junction between Sr$_{x}$Pb$_{1-x}$SnO$_{3}$ (x = 0.5) and NaTaO$_{3}$ grown on BaTiO$_{3}$(001) by an ML model of a dielectric-dependent hybrid + SOC (remark: this method failed a lab check) → conduction band discontinuity ΔE$_{c}$ (positive if higher in NaTaO$_{3}$) 0.03 eV
PaTaC2 [Pnma], (001) surface by ML-r²SCAN → r2SCAN E$_{ad}$(H$_{2}$O) -1.06 eV
P42/nmc HfO2(001) on I-42m Cu2ZnGeSe4(001) by ML-r2SCAN+rVV10 with HSE06 band edges → valence band discontinuity ΔE$_{v}$ (positive if higher in HfO$_{2}$) -4.22 eV
a-(HfO$_{2}$)$_{0.59}$(BaO)$_{0.41}$ by ML-r2SCAN+rVV10 (remark: a learned potential made the glass) → formation energy per atom (E$_{form}$) -3.55 eV/atom
MgInGaF6 [P312] by ML-HSE06 → estimated band gap E$_{g}$ 4.93 eV
a-Ge$_{15}$Si$_{17}$Se$_{68}$ by an ML model of a learned potential → specific mass 3.41 g/cm3
ML SnSe in contact with Pt$_{3}$Sn (111) by ML-r2SCAN+rVV10 with HSE06 band edges (remark: this method failed a lab check) → barrier height Φ$_{Bn}$ 0.91 eV
tetragonal Sr$_{2}$Pd$_{4}$Ge$_{3}$Sb [P-4m2] by ML-r²SCAN → rigidity modulus 27.5 GPa
P4/mmm MnGa(001) on Fm-3m Ar(100) by ML-r2SCAN+rVV10 (remark: this method failed a lab check) → work of separation (WoS) 0.13 J/m2
a-Si$_{15}$As$_{17}$Te$_{34}$Se$_{34}$ by ML-r2SCAN+D3 (remark: a learned potential made the glass) → formation energy per atom (ΔE$_{f}$) -0.09 eV/atom
orthorhombic Dy$_{2}$ZnS$_{4}$ [Pnma], Zr dopant on a Dy site (Zr$_\text{Dy}$) by ML-r2SCAN with HSE06 band edges (remark: further charges may be stable; 4f levels left out) → E(0/−) - E$_{VBM}$ 3.18 eV
trigonal Ta$_{4}$Ni$_{3}$Mo$_{3}$C$_{7}$ [P-3m1], (0001)-oriented surface by ML-RPBE → DFT-RPBE CO adsorption energy -1.36 eV
monoclinic Na$_{2}$Li$_{2}$PbBr$_{6}$ [C2/m] by ML-r2SCAN+rVV10 → m$_{h}$* 1.76 m₀
ZrO$_{2}$ (001) (tetragonal zirconia type)/Cu$_{3}$Au (111) interface by ML-r2SCAN+rVV10 with HSE06 band edges → barrier height Φ$_{Bn}$ 1.23 eV
(Ac,Nb)O$_{x}$-inserted amorphous SiO$_{2}$/HfO$_{2}$ (inserted cations: 75% Ac, 25% Nb) by ML-r²SCAN (remark: a learned potential made the glass; this method failed a lab check; the HfO2 is largely crystalline) → V$_{t}$ shift -0.502 V
monoclinic SrFe$_{2}$N$_{4}$O$_{14}$ [C2/m], (11-1)-oriented surface, from the bulk band edges by ML-r²SCAN → ionization potential (IP) 7.93 eV
trigonal MgZrAs$_{2}$Se$_{6}$ [P-31m] by ML-DD-r2SCANH with spin-orbit coupling → estimated band gap E$_{g}$ 1.18 eV
MgTaB4 [Immm] by ML-r²SCAN → plasma frequency 5.47 eV
I4/mcm CoSn2(110) on Pbca HfO2(010) by ML-r2SCAN+rVV10 (remark: this method failed a lab check) → work of separation (WoS) 0.99 J/m2
amorphous LaO$_{1.29}$N$_{0.14}$ deposited on InAlAs$_{2}$ by ML-r2SCAN with hybrid band edges (remark: a learned potential made the glass; this method failed a lab check) → CBO (La$_{1}$O$_{1.29}$N$_{0.14}$ relative to InAlAs$_{2}$) 1.46 eV
La2FeGa6 [Fm-3m], (210) surface by ML-r²SCAN → r2SCAN E$_{ad}$(CO) -1.26 eV
monoclinic C$_{15}$H$_{20}$N$_{2}$O [Cc], Al dopant on a H site (Al$_\text{H}$) by ML-HSE06 (remark: further charges may be stable) → E(0/−) - E$_{VBM}$ 3.58 eV
a-Hf$_{27}$As$_{6}$Se$_{38}$S$_{29}$ by ML-r2SCAN with HSE06's shift (remark: a learned potential made the glass; this method failed a lab check) → estimated optical band gap E$_{g}$ from the Tauc plot 2.08 eV
monoclinic potassium metagermanate (K$_{2}$GeO$_{3}$) [C2/c] by ML-GW (G₀W₀@r2SCAN) → estimated band gap E$_{g}$ 6.32 eV